Values estimated by a neural network for known or invented materials.

| crystal | space group | case | method | remark | result |
|---|---|---|---|---|---|
| Co$_3$Fe$_2$Ti$_3$(10$\bar{1}$0) slab | P$\bar{6}$2m, no. 189 | - | ML-DFT-r2SCAN | - | E$_{vac}$ − E$_F$ 4.07 eV |
| Au$_5$InMo$_4$ | P4/mmm, no. 123 | - | ML-DFT-r2SCAN | - | intraband plasma frequency 5.06 eV |
| Pr4SnTe3 | I4/mmm | Sn migration by the vacancy mechanism, path: the easiest | ML-r²SCAN on a learned potential's paths | - | migration energy ΔE$_m$ 2.57 eV |
| N$_2$TiZn | R$\bar{3}$m, no. 166 | neutral N monovacancy, μ_N at the N-rich limit | ML-DFT-r2SCAN | - | defect formation energy 1.46 eV |
| In(101) on a rutile-structured GeO$_2$(110) substrate | - | - | ML-r²SCAN+rVV10 | this method failed a lab check | ideal work of separation 1.02 J/m^2 |
| amorphous Sb39Ge11S50 | - | - | ML-DFT-r2SCAN | a learned potential made the glass | ε$_s$ 18.5 |
| Ba2CeNpO6 | Fm-3m | - | ML-DFT-r2SCAN | - | static dielectric constant ε$_0$ 30.1 |
| AsCs$_3$Cu$_3$O$_9$Pb$_2$ | C2/m, no. 12 | - | ML-DFT-r2SCAN | - | G 13.1 GPa |